Surrogate-model predictions

cubic BaSnO3(100)/orthorhombic InI(111) | ML-r²SCAN+rVV10 | ideal work of separation 0.83 J m-2
hexagonal V2AlC(10-10)/orthorhombic Y3Ge5(010) | ML-r²SCAN+rVV10 | ideal work of separation 1.83 J m-2